Estimates, from a fitted model

For each compound: ML-estimated enthalpy of formation [eV/atom]; ML-estimated compression modulus [GPa]
Y2ReO5 is -3.1, 168
Cu6Ga4S9 is -0.66, 86
K2Ti3O7 is -3.1, 98
Pr3In2SbO10 is -2.8, 163
ZnO6 is -0.29, 26.7
Rb3BiBr6 is -1.5, 12.1
CaNi6 is -0.14, 136
Cs3PbCl7 is -1.7, 11.1
Ho0.2Gd0.8CdO2.968 is -2.6, 139
PIO is -0.9, 13.5
ZnLiClO is -1.9, 46.6
MnWO3 is -2.1, 167
SnPd2 is -0.60, 140
ErZn2 is -0.44, 72
orthorhombic YAuO3 (Pbcm, no. 57) is -2.1, 140
tetragonal CoSe3 (P42/mnm, no. 136) is -0.33, 84
In23Sb6 is -0.04, 39.1
Rb2MoF6 is -2.9, 23.0
Ir0.93Pt0.07Te2 is -0.30, 84
LaSn11 is -0.24, 51
Li3ErMg2Ni9 is -0.21, 111
BSi2 is -0.03, 136
PCo3 is -0.40, 196
Cs3Lu4F15 is -4.0, 47.6
MnSiCl3 is -1.3, 19.8
SrMgHgTe2Se is -1.1, 36.0
GeC is 0.12, 198
NdO2 is -3.2, 156
tetragonal Cs2PdBr4 (P4/mmm, no. 123) is -1.4, 10.5
Cs5Zr2F13 is -3.6, 21.7
tetragonal V8Au (I4/mmm, no. 139) is -0.07, 179
Li3Na(MoO4)2 is -2.2, 50.1